Estimates from a network trained on simulations for known or invented materials:

ML-r2SCAN+rVV10 gives GaNSe in C2/m a magnetic moment of 0.00 μB/atom.
ML-r2SCAN meta-GGA predicts that Dy5Pb(BO3)6 in P-3 (remark: 4f moments left out) has a magnetic moment of 0.00 μB/atom.
ML-r2SCAN meta-GGA gives monoclinic Ca3Mg2As2Te2 in No. 12 a magnetic moment of 0.00 μB/atom.
ML-r2SCAN+rVV10 gives rhombohedral Ba2Mg2Al15 in No. 166 a magnetic moment of 0.00 μB/atom.
ML-r2SCAN meta-GGA gives monoclinic Pd(TeO3)2 in No. 3 a magnetic moment of 0.00 μB/atom.
ML-r2SCAN meta-GGA gives Y5Al6 in C2/m a magnetic moment of 0.03 μB/atom.
ML-r2SCAN meta-GGA predicts that orthorhombic As3(TeO3)Cl3 in No. 62 has a magnetic moment of 0.00 μB/atom.
ML-r2SCAN meta-GGA predicts that cubic Mg3Ir3In4 in No. 229 has a magnetic moment of 0.00 μB/atom.
ML-r2SCAN meta-GGA predicts that monoclinic PbY2F8 in No. 12 has a magnetic moment of 0.00 μB/atom.
ML-r2SCAN meta-GGA gives Ge2PdPt6Rh3 in Fmm2 a magnetic moment of 0.02 μB/atom.
ML-r2SCAN meta-GGA predicts that trigonal Sr5NiO2 in No. 164 has a magnetic moment of 0.00 μB/atom.
ML-r2SCAN meta-GGA gives rhombohedral NaYNb2Fe2Se6 in No. 166 a magnetic moment of 0.00 μB/atom.